Machine-learning estimates, not calculations

{"formula": "Mo3Si(100) (Pm-3n) on top of Mo2C(111) (Pbcn)", "xc": "surrogate r2SCAN+rVV10", "W_sep [J/m^2]": 4.55}
{"formula": "Fm-3m Au(100) on Ia-3 Tm2O3(110)", "xc": "surrogate r2SCAN+rVV10", "remark": "this method failed a lab check: work of separation", "W_sep [J/m^2]": 1.07}